Example 2.3. KUF₅ has an ML-estimated volume per atom of 14.9 Å³.